Rb4Sn2S7 in C2/c | ML-r²SCAN+rVV10 | electron effective mass for density of states calculations 1.42 m₀
PbSe2 in P-3m1 | ML-r²SCAN+rVV10 | gravimetric heat capacity at constant volume (298 K) 0.200 J g⁻¹ K⁻¹
PtW4S8 in C2/m | ML-DFT-r2SCAN | predicted Eg^SOC 0.00 eV
HfTh2Ga5Pt8 in R-3m | ML-DFT-r2SCAN | fraction of daylight transmitted by a 10-nm-thick film 30.0 %
MgSbO3 in R-3c | ML-DFT-r2SCAN | ρ 5.41 g/cm3
La3TbIn4Au16 in P4_2/mmc | ML-DFT-r2SCAN | wavelength of the reflectance dip 455 nm
Sc5PtGa4 in P4/mmm | ML-DFT-r2SCAN | shear wave velocity 2.46 km/s
Si8Po3 in R-3m | ML-r²SCAN+rVV10 | max. plasma freq. 1.85 eV
SrY3Ga2SnP2Pd5 in P4/mmm | ML-DFT-r2SCAN | imaginary dielectric function ε2 (interband only) at 3 eV 10.6
Th2Mn2Pd10Ru5 in P6_3/mmc | ML-DFT-r2SCAN | Fermi-level spin polarization magnitude 0.5 %
Ho2In6Ag2TeSe12 in C2/m | ML-r²SCAN+rVV10 | F_vib including zero-point energy at 600 K -217 meV/atom
Zr3Si2S in Pmmn | ML-DFT-r2SCAN | fraction of daylight transmitted by a 10-nm-thick film 26.7 %